# Estimates from a network trained on simulations for possibly hypothetical materials

GaSi$_{3}$C$_{3}$As (space group No. 6) / ML-DFT (r2SCAN) / max. thickness-mode k²: 0.21 %
Al2TeS2 (space group I-4) / ML-r²SCAN+rVV10 and r²SCAN / max. thickness-mode k²: 0.78 %
NaScMgWO$_{6}$ (space group No. 44) / ML-r²SCAN and HSE06 / max. thickness-mode k²: 2.76 %
Fe$_{3}$Si$_{4}$Ag$_{6}$As$_{2}$S$_{17}$ (space group No. 121) / ML-r²SCAN and PBEsol+U / max. thickness-mode k²: 0.45 %
CrCuNi$_{4}$Mo$_{2}$O$_{16}$ (space group No. 1) / ML-r²SCAN+U and HSE06 / max. thickness-mode k²: 1.86 %
Cu$_{2}$Cd(TaO$_{4}$)$_{2}$ (space group No. 1) / ML-r²SCAN and HSE06 / max. thickness-mode k²: 5.92 %
Rb$_{4}$CdV$_{5}$O$_{15}$Cl (space group No. 75) / ML-DFT (r2SCAN) / max. thickness-mode k²: 15.57 %
Mg4SiTe6 (space group Cc) / ML-DFT (r2SCAN) / max. thickness-mode k²: 1.22 %